* GaAs₁₋ₓPₓ (x = 0.125)/ZnS₁₋ₓTeₓ (x = 0.375) heterojunction grown on ZnSe(001): ML-HSE06 + SOC (remark: this method failed a lab check) conduction-band offset (ZnS₀.₆₂₅Te₀.₃₇₅ minus GaAs₀.₈₇₅P₀.₁₂₅) 0.22 eV
* Hg0.0625Zn0.3125Mg0.625S/Al0.25Ga0.75As0.625Sb0.375 on In0.175Ga0.825As(001): ML-HSE06 + SOC (remark: this method failed a lab check) conduction-band offset (Al₀.₂₅Ga₀.₇₅As₀.₆₂₅Sb₀.₃₇₅ minus Hg₀.₀₆₂₅Zn₀.₃₁₂₅Mg₀.₆₂₅S) 0.15 eV
* AlSb/Cd0.8125Mg0.1875S0.8125Te0.1875 on AlSb(110): ML-HSE06 + SOC (remark: this method failed a lab check) conduction-band offset (Cd₀.₈₁₂₅Mg₀.₁₈₇₅S₀.₈₁₂₅Te₀.₁₈₇₅ minus AlSb) -1.23 eV
* Ge/Zn0.9375Mg0.0625S0.1875Se0.8125 on GaAs(001): ML-HSE06 + SOC (remark: this method failed a lab check) conduction-band offset (Zn₀.₉₃₇₅Mg₀.₀₆₂₅S₀.₁₈₇₅Se₀.₈₁₂₅ minus Ge) 0.09 eV
* GaSb/In0.625Ga0.375As on InP0.8125Sb0.1875(001): ML-HSE06 + SOC (remark: this method failed a lab check) conduction-band offset (In₀.₆₂₅Ga₀.₃₇₅As minus GaSb) -0.93 eV
* In0.125Ga0.875As/Si0.9375Ge0.0625 on Al0.4375Ga0.5625As(001): ML-HSE06 + SOC (remark: this method failed a lab check) conduction-band offset (Si₀.₉₃₇₅Ge₀.₀₆₂₅ minus In₀.₁₂₅Ga₀.₈₇₅As) -0.44 eV
* In₀.₂₅Al₀.₇₅As₀.₁₂₅P₀.₈₇₅/GaAs₁₋ₓSbₓ (x = 0.4375) heterojunction grown on GaAs(001): ML-HSE06 + SOC (remark: this method failed a lab check) conduction-band offset (GaAs₀.₅₆₂₅Sb₀.₄₃₇₅ minus In₀.₂₅Al₀.₇₅As₀.₁₂₅P₀.₈₇₅) 0.21 eV
* Ge/Si₁₋ₓGeₓ (x = 0.5) heterojunction grown on Si₀.₈₇₅Ge₀.₁₂₅(001): ML-HSE06 + SOC (remark: this method failed a lab check) conduction-band offset (Si₀.₅Ge₀.₅ minus Ge) -0.22 eV